Estimated by a model fitted to DFT

{"formula": "Fm3̄m HfB₁₂(100)/Fm3̄m Al(100)", "xc": "ML-predicted r2SCAN+rVV10", "work of separation [J/m²]": 2.98}